These calculated values have been blurred a little, so none is exact

C on O's site next to N on O's site in monoclinic ZrO2 was studied in approximate HSE06 (remark: C_O–N_O(+7) may not be converged; C_O(+6) may not be converged; a level of C_O–N_O may be missing), where its equilibrium binding energy at the host's own trapped hole's level equals -4.88 eV.
Within approximate HSE06, the Y_Hf-V_O pair in o-HfO2 (space group Pca21) is found to have a binding energy associated with Y_Hf(-1) + v_O(-2) → Y_Hf–v_O(-3) of -0.26 eV.
Li on Mg's site next to N on O's site in periclase (MgO) was studied in approximate HSE06, where its binding energy (positive if they attract) (between neutral defects) equals 1.26 eV.
Within approximate HSE06, the Sn_Zn-Sn_Zn pair in wurtzite ZnO (space group P63mc) is found to have a stabilization energy of the pair in Sn_Zn(+1) + Sn_Zn(+1) → Sn_Zn–Sn_Zn(+2) of -0.4 eV.